Machine-learning estimates, not calculations

According to surrogate HSE, Na on Hf's site next to Te on O's site in monoclinic HfO2 [P21/c] (remark: shallow levels aren't counted) has a transition level above valence band (+1/-1) of 2.36 eV.